Estimated by a model fitted to DFT

At the surrogate r2SCAN+rVV10 level, tetragonal chromium dioxide (100)/trigonal SrMg2N2(10-11) (remark: this method failed a lab check: work of separation) shows a work of separation of 1.72 J/m². At the surrogate r2SCAN+rVV10 level, monoclinic Ta6S(10-1)/cubic zinc sulfide (110) (remark: this method failed a lab check: work of separation) shows a work of separation of 1.89 J/m². According to surrogate r2SCAN+rVV10, B2 YAg(111)/cubic boron phosphide (110) (remark: this method failed a lab check: work of separation) has a work of separation of 2.25 J/m². According to surrogate r2SCAN+rVV10, hexagonal YCu5(10-10)/PbFCl-type lanthanum fluorosulfide (101) (remark: this method failed a lab check: work of separation) has a work of separation of 1.43 J/m². At the surrogate r2SCAN+rVV10 level, α-Pt2Si(100)/orthorhombic Sr3As4(110) (remark: this method failed a lab check: work of separation) shows a work of separation of 1.68 J/m². According to surrogate r2SCAN+rVV10, α-Pt2Si(112)/tetragonal tantalum dioxide (110) has a work of separation of 1.48 J/m². At the surrogate r2SCAN+rVV10 level, Fm-3m PbSe(111) on Fd-3m C(111) shows a work of separation of 1.27 J/m². At the surrogate r2SCAN+rVV10 level, orthorhombic yttrium fluoride (010)/skutterudite cobalt triantimonide (110) shows a work of separation of 0.45 J/m². At the surrogate r2SCAN+rVV10 level, cubic zirconium nitride (100)/cubic Ni3Ge(111) shows a work of separation of 2.66 J/m². At the surrogate r2SCAN+rVV10 level, cubic LaZn(110)/tetragonal iron palladium (001) shows a work of separation of 3 J/m². At the surrogate r2SCAN+rVV10 level, rhombohedral PdCoO2(0001)/tetragonal strontium disulfide (112) (remark: this method failed a lab check: work of separation) shows a work of separation of 2.34 J/m². According to surrogate r2SCAN+rVV10, tetragonal Y2BiO2(001)/hexagonal niobium nitride (10-10) has a work of separation of 2.87 J/m². At the surrogate r2SCAN+rVV10 level, hexagonal ruthenium(10-11)/hexagonal chromium aluminum carbide (0001) shows a work of separation of 6.25 J/m². According to surrogate r2SCAN+rVV10, hexagonal niobium nitride (10-11)/orthorhombic germanium monosulfide (100) (remark: this method failed a lab check: work of separation) has a work of separation of 2.31 J/m². According to surrogate r2SCAN+rVV10, the hafnium(0001)–ditungsten boride (101) interface (remark: this method has passed no lab check, and failed one on pairs that react) has a work of separation of 5.28 J/m². At the surrogate r2SCAN+rVV10 level, CsCl-type TbZn(100)/CsCl-type NdZn(111) shows a work of separation of 2.83 J/m².